Machine-learning estimates, not calculations

Compound & Theory & Remark & Work of separation (WoS) [J m⁻²] \\
\hline
film of Cu₃Ge(001) (Pmmn) on ZrN(100) (Fm3̄m) & ML-predicted r²SCAN+rVV10 & - & 1.9 \\
film of Yb(111) (Fm3̄m) on V₃Si(100) (Pm3̄n) & ML-predicted r²SCAN+rVV10 & - & 2.4 \\
film of BaNbO₃(110) (Pm3̄m) on CaZrO₃(100) (Pnma) & ML-predicted r²SCAN+rVV10 & this method failed a lab check: work of separation & 3 \\
Pnma CaZrO3(100) on P-3m1 Cs2PtC2(10-10) & ML-predicted r²SCAN+rVV10 & - & 0.4 \\
film of LaZn(100) (Pm3̄m) on ZrO₂(100) (Pca2₁) & ML-predicted r²SCAN+rVV10 & this method failed a lab check: work of separation & 2.4 \\
film of Th(100) (Fm3̄m) on Zr₂Se(010) (Pnnm) & ML-predicted r²SCAN+rVV10 & - & 2.4 \\
film of NdHg(110) (Pm3̄m) on CuInS₂(110) (I4̄2d) & ML-predicted r²SCAN+rVV10 & this method failed a lab check: work of separation & 2 \\
film of ZrGe(110) (Pnma) on MnPt(110) (P4/mmm) & ML-predicted r²SCAN+rVV10 & - & 2.9 \\
film of Sr₂SnS₄(100) (Ama2) on ZrOS(110) (P2₁3) & ML-predicted r²SCAN+rVV10 & - & 0.8 \\
film of TeO₂(110) (P4₁2₁2) on K₂PtS₂(001) (Immm) & ML-predicted r²SCAN+rVV10 & - & 0.8 \\
film of ThP(100) (Fm3̄m) on SnO₂(110) (P4₂/mnm) & ML-predicted r²SCAN+rVV10 & this method failed a lab check: work of separation & 2.1 \\
film of TmAu(110) (Pm3̄m) on Nb₃Si₂(110) (P4/mbm) & ML-predicted r²SCAN+rVV10 & - & 3.3 \\